Co alloyed with As (T = 450 K)
functional: ML-r²SCAN
Gibbs energy of GB segregation: -0.6 eV

Al alloyed with Hg (T = 700 K)
functional: ML-r²SCAN
Gibbs energy of GB segregation: -0.4 eV

Mo alloyed with Sr (T = 450 K)
functional: ML-r²SCAN
Gibbs energy of GB segregation: -2.2 eV

Ir alloyed with Cd (T = 600 K)
functional: ML-r²SCAN
Gibbs energy of GB segregation: -0.8 eV

Co alloyed with S (T = 550 K)
functional: ML-r²SCAN
Gibbs energy of GB segregation: -1.1 eV

C in Al at 600 K
functional: ML-r²SCAN
Gibbs energy of GB segregation: -0.5 eV

Ba in Ru at 600 K
functional: ML-r²SCAN
Gibbs energy of GB segregation: -1.9 eV

Fe in Cu at 700 K
functional: ML-r²SCAN
Gibbs energy of GB segregation: -0.1 eV

Al alloyed with Na (T = 450 K)
functional: ML-r²SCAN
Gibbs energy of GB segregation: -0.8 eV

Bi in hcp Co at 500 K
functional: ML-r²SCAN
Gibbs energy of GB segregation: -1.0 eV

Al alloyed with Pd (T = 750 K)
functional: ML-r²SCAN
Gibbs energy of GB segregation: -0.4 eV

Cd in Ni at 650 K
functional: ML-r²SCAN
Gibbs energy of GB segregation: -0.7 eV

Ti alloyed with Ta (T = 400 K)
functional: ML-r²SCAN
Gibbs energy of GB segregation: -0.2 eV

Co alloyed with N (T = 600 K)
functional: ML-r²SCAN
Gibbs energy of GB segregation: -0.6 eV

Ta alloyed with N (T = 800 K)
functional: ML-r²SCAN
Gibbs energy of GB segregation: -1.2 eV

S in W at 550 K
functional: ML-r²SCAN
Gibbs energy of GB segregation: -2.9 eV